Learned estimates of DFT results for known or invented materials:

YZnInTe₃ (No. 63), (010) face, from the bulk band edges
functional: ML-HSE06
ionization energy: 4.54 eV

ZrO₂ with a largely disordered Ir₃La metal gate
functional: ML-r2SCAN
remark: a learned potential made the glass
unrelaxed work of separation: 3.46 J/m²

TlNO3 (Pnma)
functional: ML-r2SCAN
electronic permittivity: 3.31

bilayer HfTeSe
functional: ML-r2SCAN+rVV10
remark: this method failed a lab check
work of separation: 0.287 J/m²

NiSi₂(111) [Fm3̄m] deposited on Ca₂V₂O₇(101) [P1̄], coincidence cell 2
functional: ML-r2SCAN+rVV10 with HSE06 band edges
remark: this method failed a lab check
electron barrier: 0.60 eV

Hf in Al at 450 K
functional: ML-r2SCAN
free energy of segregation to grain boundaries: -0.34 eV

Mo(110) bonded to B-terminated AlB₂(0001) (aluminium diboride type)
functional: ML-r2SCAN+rVV10
remark: this method failed a lab check
work of separation: 5.22 J/m²

Fm-3m Ag(110) on Fm-3m MgS(100)
functional: ML-r2SCAN+rVV10 with HSE06 band edges
remark: this method failed a lab check
electron barrier: 1.35 eV

In(001) [I4/mmm] deposited on SrBi₂Ta₂O₉(100) [Cmc2₁]
functional: ML-r2SCAN+rVV10 with HSE06 band edges
remark: this method failed a lab check
electron barrier: 0.46 eV

MgPt₄Cu (No. 216), Cu_Mg–Mg_Cu double antisite, charge: 0
functional: ML-r2SCAN
energy to exchange two nearby atoms: 0.37 eV

La₀.₇Hf₀.₃O₁.₆₅ gate dielectric on monolayer MoTe₂
functional: ML-r2SCAN with hybrid band edges
remark: a learned potential made the glass; this method failed a lab check
electron barrier: 3.04 eV

TiN(001) bonded to LiNbO₃(112̄0) (lithium niobate type)
functional: ML-r2SCAN+rVV10
remark: this method failed a lab check
work of separation: 1.66 J/m²

C₁₃H₁₂CrO₅ (No. 2)
functional: ML-r2SCAN+rVV10
bulk modulus: 12.6 GPa

Ti₃Pt₅ on top of SiGe(110)
functional: ML-r2SCAN
interface energy: 0.46 J/m²

P-6m2 MoP(10-10) on I41/a CaMoO4(101), fit 2
functional: ML-r2SCAN+rVV10
remark: this method failed a lab check
work of separation: 0.43 J/m²

HfTiAg₈Te₈ (No. 121)
functional: ML-r2SCAN
shear modulus: 10.2 GPa

YPtZn (I41md)
functional: ML-PBEsol + SOC
phonon-limited resistivity at 300 K: 33.7 μΩ cm

K₅(AsO₄)F₂ (No. 38)
functional: ML-r2SCAN
hole mass: 10.3 m_e

SrGa₂O₄ (No. 182)
functional: ML-r2SCAN+rVV10
formation energy: -2.45 eV per atom

bilayer AlS
functional: ML-r2SCAN+rVV10
remark: this method failed a lab check
work of separation: 0.225 J/m²

Fr6PdTa4I4F24 (P-1)
functional: ML-r2SCAN+rVV10
shear modulus: 6.3 GPa

columbite CaNb₂O₆, H in an interstitial position
functional: an ML model of the study of a defect (r2SCAN, against HSE06's band edges)
remark: further charges may be stable
defect's formation energy in mid-gap, under the growth that favours it: 0.14 eV

Al₂O₃ with an Os₃Zr metal gate
functional: ML-r2SCAN
remark: a learned potential made the glass
unrelaxed work of separation: 2.69 J/m²

Ho₃₅Be₇Ge₃Se₄S₂₈ (No. 4)
functional: ML-HSE06
remark: 4f levels left out
estimated band gap: 0.00 eV

CaGa₂O₄ (No. 36)
functional: ML-r2SCAN
hole mass: 6.0 m_e

NaAsF₄ (No. 123)
functional: ML-G0W0 with spin-orbit coupling
estimated band gap: 7.55 eV

Sr3Ti4Bi3Sb6 (P-6)
functional: ML-r2SCAN+rVV10
shear modulus: 30.3 GPa

Cd₃Se₂S (No. 9), antisite S on the Cd sublattice
functional: ML-DD-RSH-CAM
remark: further charges may be stable
transition level above valence band (+1/0): 0.80 eV

Mg₂SSe (No. 122)
functional: ML-r2SCAN+rVV10
mean linear thermal expansion at 300 K: 5.2 ppm/K

Ag(111) on PbO(001) (litharge structure)
functional: ML-r2SCAN+rVV10 with HSE06 band edges
electron barrier: 0.70 eV

NbRh₃ on top of diamond(111)
functional: ML-r2SCAN
interface energy: 3.75 J/m²

NaLiTiO₃ (No. 194)
functional: ML-r2SCAN
electronic permittivity by r2SCAN: 4.11